Estimated by a model fitted to DFT

We ran ML-predicted r2SCAN+rVV10 on Pt(111) on HfN(110) (rock salt structure) (remark: this method has passed no lab check, and failed one on pairs that react) and found that its separation work is 4.37 J/m^2.
When a BaNb4O6(100)/SrHfO3(010) stack is calculated with ML-predicted r2SCAN+rVV10 (remark: this method failed a lab check: work of separation), the ideal work of separation (W_sep) is 2.96 J/m^2.
When a Ti(0001)/Pt5Se4(001) stack is calculated with ML-predicted r2SCAN+rVV10, the ideal work of separation (W_sep) is 3.49 J/m^2.
We ran ML-predicted r2SCAN+rVV10 on Im-3m W(100) on P63/mmc LiO(0001) (remark: this method failed a lab check: work of separation) and found that its ideal work of separation (W_sep) is 6.41 J/m^2.
When a HfS2(0001)/hexagonal ZnS(10-10) [4H polytype] stack is calculated with ML-predicted r2SCAN+rVV10, the ideal work of separation (W_sep) is 0.3 J/m^2.
We ran ML-predicted r2SCAN+rVV10 on Fm-3m LaMg3(111) on R-3m NaLuS2(0001) (remark: this method failed a lab check: work of separation) and found that its ideal work of separation (W_sep) is 0.96 J/m^2.
When a BaPd(010)/LuS(100) stack is calculated with ML-predicted r2SCAN+rVV10, the ideal work of separation (W_sep) is 0.61 J/m^2.
When an Y3Ge5(001)/HfRu(110) stack is calculated with ML-predicted r2SCAN+rVV10, the ideal work of separation (W_sep) is 2.91 J/m^2.
We ran ML-predicted r2SCAN+rVV10 on a TaRu(111)/HfSi(001) stack and found that its ideal work of separation (W_sep) is 3.72 J/m^2.
When a Pt2Ge(10-11)/Hf2Si(001) stack is calculated with ML-predicted r2SCAN+rVV10, the ideal work of separation (W_sep) is 4.98 J/m^2.
We ran ML-predicted r2SCAN+rVV10 on P-1 CaGe2O5(10-1) on I4/mmm Rb2HgO2(110) and found that its ideal work of separation (W_sep) is 0.83 J/m^2.
We ran ML-predicted r2SCAN+rVV10 on Ibam Ti6Ge5(011) on I4/mcm Ta2B(101) and found that its ideal work of separation (W_sep) is 4.22 J/m^2.